Estimates, from a fitted model

Columns: ML-estimated volume per atom [Å³]; ML-estimated Young modulus [GPa]
Ca3Bi3Fe5O15 12.44 150
Rb3Ga2As3 31.2 29
R-3m Hg2SbI 33.5 25
NaEuTaSe4 27.0 38
RbSc(PtO3)2 14.32 110
Na2Bi4O7 16.96 52
KSm2Ag3Te5 30.3 45
K2NaInMo3S12 25.6 24
Fe2O4Tl3 17.52 48
Pb4NaTe3S10Cl (P63, hexagonal) 26.1 34
Sc5Si10Ni4 (P4/mbm, tetragonal) 15.02 200
Tm2CN2O2 13.39 90
LaSbZn2 23.4 100
Na2YMgF7 12.78 77
Sr2NiW0.8S0.2O6 (Fm-3m, cubic) 12.14 170
Sr11GaSb9 34.6 50
Rb2CdBr4 36.6 17
LiV2Bi3O10 13.97 80
Cs2Mn2Be2Si3O11 14.09 100
Ba6Li2Mn2Ru2O17 13.47 130
Tb6FeGe2 25.3 90
Li2Mg0.99Ca0.01SiO4 10.34 130
N4CrC5 14.96 44
KH4C3S4N3 15.55 15
NaZn0.91Ni0.09O2 (R-3m, rhombohedral) 11.92 90
YCoSi 17.05 160
I4/mmm EuMn4Si8 14.14 240
Sr2LiCBr3N2 21.7 37
Cu2CaGeS4 20.1 67
La2GeSe3 (P-3m1, trigonal) 26.9 77
InNi5As3 13.98 140
Zr2CuSb2.25As0.75 (P-4m2, tetragonal) 21.4 130